About these data: all values are estimated by a machine-learned model of the named method and are neither calculated nor measured. Some random noise has been added.

Our ML-estimated HSE06 estimate of the binding energy for neutral defects (positive means attraction) for a Sb–Fe defect pair (Sb_As–Fe_Ga) in zincblende GaAs (No. 216) is about 0.54 eV.
Here the segregation energy (best interface site versus semiconductor bulk, negative values favour pile-up) for substitutional tin placed at the VGe2-on-Si(100) interface (remark: an idealized interface) is given by ML-estimated r2SCAN as -0.5 eV.
Applied to interstitial zinc at the interface of Si(100) with an overlayer of RhSb (remark: an idealized interface), ML-estimated r2SCAN gives the segregation energy (negative when the best interface site is more stable than a site inside the semiconductor) as -2.3 eV.
If you need the interstitial trapping energy for diamond-cubic Ge (Fd-3m) containing interstitial oxygen attached to a dopant-vacancy complex of composition Sb2V (remark: all defects neutral), ML-estimated HSE06 gives 1.8 eV.
Note that the ML-estimated r2SCAN segregation energy (final minus initial energy as the dopant leaves the semiconductor interior for the best interface site) for Er on Si(110) with a single oxygen interstitial at the interface (remark: an idealized interface) is -3.2 eV.
The predicted Eb for neutral defects (positive means attraction) for the (Naᵢ–Ag_Cd) defect complex in cadmium telluride, using ML-estimated HSE06, is 1.7 eV.
